CaZrV$_2$O$_8$ (#14) | ML-r²SCAN | hole effective mass: 5.1 m_e